Task: estimate the ML-r2SCAN result for HfNbMnCo [F-43m].
Answer: reflectance (550 nm) 56.2 %

Task: estimate the ML-r2SCAN result for tetragonal Ti₅Rh₃ [P4/mmm, tetragonal].
Answer: states at Fermi level with spin-orbit coupling 0.65 per eV per atom

Q: What does ML-r2SCAN+rVV10 with HSE06 band edges give for F-43m AlAs(110) on R-3c Ga2O3(01-12)?
A: The conduction offset (film less substrate) is 0.71 eV.

Task: estimate the ML-r2SCAN+U+rVV10 result for K2HgUI6 [R3].
Answer: largest spin moment within a sphere 2.24 μB

Task: estimate the ML-r2SCAN result for monoclinic La₄SeS₄ [C2/m, monoclinic].
Answer: reflectance (633 nm) 9.2 %

Q: What does ML-r2SCAN give for Sn4N3 [Pm-3m]?
A: The states at Fermi level is 0.266 per eV per atom.

Q: What does ML-r2SCAN and HSE06 give for AgLaCr4Se8 [F-43m]?
A: The largest clamped film e31f is 0.145 C/m².

Task: estimate the ML-HSE06+D3 result for orthorhombic CdGa₄Sb₄Se [Imm2, orthorhombic].
Answer: predicted band gap with spin-orbit coupling 0.68 eV